RbW3H9 (space group P-3) was studied in ML-r²SCAN+U shifted to the HSE06 gap, where its onset of direct absorption at 1 per μm equals 2.01 eV. Within ML-r²SCAN+rVV10 shifted to the HSE06 gap, CeNI (space group I-4, tetragonal) is found to have an onset of direct absorption at 1 per μm of 2.22 eV. Within ML-r²SCAN+rVV10 shifted to the HSE06 gap, BaBiAuTe3 (space group P21/m, monoclinic) is found to have an onset of direct absorption at 1 per μm of 1.49 eV. nickel molybdate (NiMoO4) (space group P2/c, monoclinic) was studied in ML-r²SCAN+U shifted to the HSE06 gap, where its onset of direct absorption at 1 per μm equals 3.43 eV. Within ML-r²SCAN+rVV10 shifted to the HSE06 gap, PbF2 (space group Pnma) is found to have an onset of direct absorption at 1 per μm of 5.98 eV. RbNa2OBr (space group P4/mmm, tetragonal) was studied in ML-r²SCAN+rVV10 shifted to the HSE06 gap, where its onset of direct absorption at 1 per μm equals 2.64 eV. Within ML-r²SCAN+U shifted to the HSE06 gap, CuTe11O20 (space group P-1, triclinic) is found to have an onset of direct absorption at 1 per μm of 3.59 eV. Within ML-r²SCAN+rVV10 shifted to the HSE06 gap, C9H6N2ORa2 (space group P-1, triclinic) is found to have an onset of direct absorption at 1 per μm of 4.21 eV. BaRaAg2P2 (space group P-3m1, trigonal) was studied in ML-r²SCAN+rVV10 shifted to the HSE06 gap, where its onset of direct absorption at 1 per μm equals 1.22 eV. CsNa2Si3Sb2 (space group P4/nbm, tetragonal) was studied in ML-r²SCAN+rVV10 shifted to the HSE06 gap, where its onset of direct absorption at 1 per μm equals 1.34 eV. Ba3CeVS6 (space group P1, triclinic) was studied in ML-r²SCAN+rVV10 shifted to the HSE06 gap, where its onset of direct absorption at 1 per μm equals 1.81 eV. Within ML-r²SCAN+rVV10 shifted to the HSE06 gap, K3Br2Cl (space group P3m1, trigonal) is found to have an onset of direct absorption at 1 per μm of 5.69 eV. Within ML-r²SCAN+U shifted to the HSE06 gap, Ca3MgF6 (space group P21/c, monoclinic) is found to have an onset of direct absorption at 1 per μm of 3.76 eV. Within ML-r²SCAN shifted to the HSE06 gap, KCa2ReP4 (space group Pmn21) is found to have an onset of direct absorption at 1 per μm of 2.00 eV. Within ML-r²SCAN shifted to the HSE06 gap with spin–orbit coupling, LiYTe2 (space group R-3m, rhombohedral) is found to have an onset of direct absorption at 1 per μm of 2.70 eV. PrHo3S6 (space group P21/m, monoclinic) was studied in ML-r²SCAN shifted to the HSE06 gap, where its onset of direct absorption at 1 per μm equals 2.57 eV.